Surrogate-model predictions

* hexagonal Ho(0001)/hexagonal MgTe(10-10) interface: ML-predicted r2SCAN+rVV10 (remark: this method failed a lab check: work of separation) ideal work of separation 1.16 J/m2
* I41md NbAs(001) on P-6m2 MoC(10-10): ML-predicted r2SCAN+rVV10 ideal work of separation 5.17 J/m2
* orthorhombic TaNi3(001)/CsCl-type YbPd(111) interface: ML-predicted r2SCAN+rVV10 ideal work of separation 3.52 J/m2
* orthorhombic MoP2(010)/orthorhombic Ba2ZnAs2(110) interface: ML-predicted r2SCAN+rVV10 (remark: this method failed a lab check: work of separation) ideal work of separation 0.83 J/m2
* R3c BiAlO3(11-20) on Pnma Sb2S3(100): ML-predicted r2SCAN+rVV10 ideal work of separation 0.61 J/m2
* cubic GaAs(110)/ReO3-type ScF3(110) interface: ML-predicted r2SCAN+rVV10 ideal work of separation 0.85 J/m2
* AlB2-type ThNi2(10-11)/orthorhombic Nb2C(100) interface: ML-predicted r2SCAN+rVV10 ideal work of separation 3.73 J/m2
* cubic SrTiO3(100)/cubic LiCl(100) interface: ML-predicted r2SCAN+rVV10 ideal work of separation 0.61 J/m2
* cubic perovskite-structured SrVO3(110)–Ir(111) interface: ML-predicted r2SCAN+rVV10 (remark: this method has passed no lab check, and failed one on pairs that react) ideal work of separation 1.33 J/m2
* hexagonal AuSn(10-10)/hexagonal WC(10-11) interface: ML-predicted r2SCAN+rVV10 ideal work of separation 2.45 J/m2
* rhombohedral Bi2Se3(0001)/rhombohedral RbLaS2(0001) interface: ML-predicted r2SCAN+rVV10 ideal work of separation 0.24 J/m2
* Im-3m Ta(100) on Pnma ZrPtGe(001): ML-predicted r2SCAN+rVV10 ideal work of separation 4.25 J/m2
* cubic YZn(100)/cubic AlAs(100) interface: ML-predicted r2SCAN+rVV10 (remark: this method failed a lab check: work of separation) ideal work of separation 2.81 J/m2
* hexagonal Re(10-10)/tetragonal HfH2(112) interface: ML-predicted r2SCAN+rVV10 ideal work of separation 3.45 J/m2
* Fd-3m LuIr2(111) on Pbcn Mo2C(010): ML-predicted r2SCAN+rVV10 ideal work of separation 4.64 J/m2
* P63mc AlN(11-20) on F-43m LiZnN(110): ML-predicted r2SCAN+rVV10 ideal work of separation 1.42 J/m2
* hexagonal NbN(10-10)/vacancy-ordered double perovskite Cs2ZrCl6(100) interface: ML-predicted r2SCAN+rVV10 (remark: this method failed a lab check: work of separation) ideal work of separation 0.22 J/m2
* C49 ZrSi2(010)/orthorhombic SrH2(100) interface: ML-predicted r2SCAN+rVV10 (remark: this method failed a lab check: work of separation) ideal work of separation 1.97 J/m2
* monoclinic LuNbO4(110)/wurtz-stannite AgCd2GaS4(100) interface: ML-predicted r2SCAN+rVV10 ideal work of separation 0.91 J/m2
* cubic ErSb(100)/cubic BaO(100) interface: ML-predicted r2SCAN+rVV10 (remark: this method failed a lab check: work of separation) ideal work of separation 0.62 J/m2
* NaCl-type ThP(100)/chalcopyrite MgGeAs2(110) interface: ML-predicted r2SCAN+rVV10 (remark: this method failed a lab check: work of separation) ideal work of separation 1.21 J/m2
* tetragonal TaAs(103)/monoclinic Y2Si2O7(110) interface: ML-predicted r2SCAN+rVV10 (remark: this method failed a lab check: work of separation) ideal work of separation 1.05 J/m2
* molybdenum disilicide-structured MoSi2(001)–Zr(0001) interface: ML-predicted r2SCAN+rVV10 (remark: this method has passed no lab check, and failed one on pairs that react) ideal work of separation 4.22 J/m2
* CuAu(101) on LiGaO2(010) (β-NaFeO2 structure): ML-predicted r2SCAN+rVV10 (remark: this method failed a lab check: a work of adhesion's change between two substrates) ideal work of separation 1.14 J/m2
* cubic LaTe(100)/rhombohedral BiAlO3(11-20) interface: ML-predicted r2SCAN+rVV10 (remark: this method failed a lab check: work of separation) ideal work of separation 1.72 J/m2
* P63/mmc Tl(10-10) on Im-3m Ta(110): ML-predicted r2SCAN+rVV10 ideal work of separation 2.23 J/m2
* orthorhombic RuP2(101)/orthorhombic Ba2PdF6(100) interface: ML-predicted r2SCAN+rVV10 ideal work of separation 1.07 J/m2
* Fm-3m Pt(111) on Pm-3m RbAu(110): ML-predicted r2SCAN+rVV10 (remark: this method failed a lab check: work of separation) ideal work of separation 1.7 J/m2
* Pm-3m TbZn(111) on P63/mmc WSe2(0001): ML-predicted r2SCAN+rVV10 (remark: this method failed a lab check: work of separation) ideal work of separation 1.4 J/m2
* NaCl-type LaBi(100)/tetragonal Zr2Si(001) interface: ML-predicted r2SCAN+rVV10 ideal work of separation 2.05 J/m2
* face-centered cubic Pd(100)/hexagonal TaSi2(10-10) interface: ML-predicted r2SCAN+rVV10 ideal work of separation 4.51 J/m2
* Pm-3m ScPd3(110) on Pnma FeB(001): ML-predicted r2SCAN+rVV10 ideal work of separation 3.25 J/m2